Estimates for ideal, clean interfaces

Task: estimate the ML-r2SCAN+rVV10 result for a zinc-blende ZnTe(110)/orthorhombic K₂S₃(010) stack.
Answer: ideal work of separation (W_sep) 0.38 J m-2

Q: What does ML-r2SCAN+rVV10 give for a cubic CdF₂(110)/zinc-blende BeTe(110) stack?
A: The ideal work of separation (W_sep) is 1.69 J m-2.

Q: What does ML-r2SCAN+rVV10 give for an orthorhombic Ru₅Si₃(100)/tetragonal TiAl₃(101) stack?
A: The ideal work of separation (W_sep) is 5.34 J m-2.

Task: estimate the ML-r2SCAN+rVV10 result for R-3c Zr3O(10-11) on P6/mmm SrPd5(10-10).
Answer: ideal work of separation (W_sep) 4.81 J m-2

Q: What does ML-r2SCAN+rVV10 give for Pm-3m ScAl3(100) on Pnnm FeSe2(101) (remark: this method failed a lab check: work of separation)?
A: The ideal work of separation (W_sep) is 2.1 J m-2.

Q: What does ML-r2SCAN+rVV10 give for a hexagonal Nb₄AlC₃(0001)/bcc Na(110) stack?
A: The ideal work of separation (W_sep) is 1.36 J m-2.

Q: What does ML-r2SCAN+rVV10 give for a TiSi₂(111) [Fddd]/orthorhombic Mg₂SiO₄(100) stack (remark: this method failed a lab check: work of separation)?
A: The ideal work of separation (W_sep) is 0.77 J m-2.

Q: What does ML-r2SCAN+rVV10 give for Pm-3m RuAl(110) on Cmcm SnSe(010) (remark: this method failed a lab check: work of separation)?
A: The ideal work of separation (W_sep) is 1.47 J m-2.